Estimates, from a fitted model

For each compound: ML-estimated bandgap [eV]; ML-estimated total thermal conductivity [W/(m K)]; ML-estimated formation enthalpy [eV/atom]; ML-estimated compression modulus [GPa]
Ba<sub>7</sub>Sb<sub>3</sub>Cl<sub>5</sub>O<sub>9</sub>, 3.72, 1.41, -2.60, 37.3
MgSr2SO6, 6.14, 3.39, -2.77, 125
RbLi3AlH7, 4.41, 2.64, -0.34, 27.0
TmBi<sub>2</sub>O<sub>4</sub>F (P4/mmm), 2.72, 1.65, -2.39, 92
KGa<sub>0.99</sub>In<sub>0.01</sub>S<sub>2</sub>, 3.57, 2.36, -1.25, 30.9
AgIn<sub>3</sub>P<sub>2</sub>Te<sub>2</sub>, 0.73, 1.64, -0.30, 49.6
Tl<sub>2</sub>TeO<sub>2</sub> (P-3m1), 1.68, 1.22, -0.80, 28.5
Gd(ClO<sub>3</sub>)<sub>3</sub>, 6.46, 2.00, -0.77, 34.2
SiInAgS<sub>4</sub>, 2.89, 0.84, -0.69, 39.6
CsLiS<sub>6</sub>, 2.47, 0.96, -0.63, 13.6
ZnIn<sub>2</sub>O<sub>2.29</sub>Te<sub>1.71</sub>, 1.37, 2.21, -1.18, 46.2
Al<sub>0.8</sub>In<sub>0.2</sub>As<sub>0.75</sub>Sb<sub>0.25</sub>, 1.70, 7.3, -0.44, 67
K<sub>2</sub>LaTa<sub>5</sub>O<sub>15</sub>, 3.87, 1.93, -3.12, 117
LaMg<sub>0.6</sub>Cd<sub>2.4</sub>As<sub>3</sub>, 0.46, 1.46, -0.67, 56
K2IrCl5.8Br0.2, 1.65, 0.83, -1.39, 16.4
Sr<sub>6</sub>Al<sub>2</sub>SnSe<sub>11</sub>, 2.35, 0.61, -1.72, 38.8